Surrogate-model predictions

Within ML-predicted r2SCAN+rVV10, a Co2MnSn (111)/ThS2 (001) stack (remark: this method failed a lab check: work of separation) is found to have an ideal work of separation of 2.54 J m⁻².
a Cu2WS4 (001)/RbCl (100) stack was studied in ML-predicted r2SCAN+rVV10, where its ideal work of separation equals 0.2 J m⁻².
a Cu3Al (100)/SrPd5 (11-21) stack was studied in ML-predicted r2SCAN+rVV10, where its ideal work of separation equals 3.21 J m⁻².
Within ML-predicted r2SCAN+rVV10, a GaP (100)/NaLuS2 (10-14) stack is found to have an ideal work of separation of 0.88 J m⁻².
Within ML-predicted r2SCAN+rVV10, a Ta (110)/HgPo (110) stack is found to have an ideal work of separation of 2.59 J m⁻².
an IrO2 (110)/WB (001) stack was studied in ML-predicted r2SCAN+rVV10, where its ideal work of separation equals 2.88 J m⁻².
Within ML-predicted r2SCAN+rVV10, a MoSi2 (101)/Ag3Sn (001) stack is found to have an ideal work of separation of 1.88 J m⁻².
C2/c Pd5B2(100) on Pnma IrGe(001) was studied in ML-predicted r2SCAN+rVV10, where its ideal work of separation equals 2.8 J m⁻².
C2/m TaTe2(20-1) on Pnma ZrGe(001) was studied in ML-predicted r2SCAN+rVV10, where its ideal work of separation equals 0.9 J m⁻².
Within ML-predicted r2SCAN+rVV10, a Sc5Si3 (10-10)/Pt3Ge (112) stack is found to have an ideal work of separation of 4.61 J m⁻².
a RuO2 (110)/NiAl (110) stack was studied in ML-predicted r2SCAN+rVV10, where its ideal work of separation equals 2.61 J m⁻².
a NiAl (110)/YNiSb (110) stack was studied in ML-predicted r2SCAN+rVV10 (remark: this method failed a lab check: work of separation), where its ideal work of separation equals 2.07 J m⁻².
a Nb5B6 (010)/LaMg (110) stack was studied in ML-predicted r2SCAN+rVV10, where its ideal work of separation equals 3.19 J m⁻².
Within ML-predicted r2SCAN+rVV10, the CuZn (110)/Ta2Si (112) interface (remark: this method has passed no lab check, and failed one on pairs that react) is found to have an ideal work of separation of 3.18 J m⁻².
Within ML-predicted r2SCAN+rVV10, a BaSnO3 (110)/Li2S (110) stack is found to have an ideal work of separation of 1.38 J m⁻².
the Al (111)/YSi (010) interface was studied in ML-predicted r2SCAN+rVV10 (remark: this method has passed no lab check, and failed one on pairs that react), where its ideal work of separation equals 1.8 J m⁻².